# A fitted model's guesses for real and hypothetical materials (not simulated directly)

[ML-r2SCAN meta-GGA] monoclinic TiBi3SbO9 (P21, no. 4), for T = 300 K: isotopically pure lattice thermal conductivity = 1.50 W/(m K)